Estimated by a model fitted to DFT

Calculations on Fm-3m TiN(100) on I4/mmm Pt2Si(101) with surrogate r2SCAN+rVV10 yield a work per unit area to separate the interface into two free surfaces of 1.82 J/m^2.

Calculations on P63/mmc Nb2AlC(0001) on Fm-3m CaSe(100) with surrogate r2SCAN+rVV10 (remark: this method failed a lab check: work of separation) yield a work per unit area to separate the interface into two free surfaces of 1.38 J/m^2.